Machine-learning estimates, not calculations

ML-estimated r2SCAN+rVV10 gives TiAl3 (112) on a Hf5Ge3 (10-10) substrate an interfacial work of separation of 3.53 J m-2. ML-estimated r2SCAN+rVV10 predicts that AuBr (001) on an AlInAs2 (001) [zincblende (100)] substrate has an interfacial work of separation of 0.35 J m-2. ML-estimated r2SCAN+rVV10 predicts that LiH (100) on a Si3Ge (112) [diamond structure (110)] substrate has an interfacial work of separation of 0.46 J m-2. ML-estimated r2SCAN+rVV10 gives NiSb (0001) on a SrTl (111) substrate an interfacial work of separation of 2.16 J m-2. ML-estimated r2SCAN+rVV10 predicts that Pt (111) on a Li3P (10-10) substrate (remark: this method failed a lab check: work of separation) has an interfacial work of separation of 2.12 J m-2. ML-estimated r2SCAN+rVV10 gives MnAl (001) on a CuGaO2 (01-12) substrate (remark: this method failed a lab check: work of separation) an interfacial work of separation of 1.81 J m-2. ML-estimated r2SCAN+rVV10 predicts that the CuPd (110)/calcite-structured MgCO3 (10−14) interface (remark: this method failed a lab check: a work of adhesion's change between two substrates) has an interfacial work of separation of 0.59 J m-2. ML-estimated r2SCAN+rVV10 gives Pm (0001) on a Li2AgSb (110) substrate (remark: this method failed a lab check: work of separation) an interfacial work of separation of 1.73 J m-2.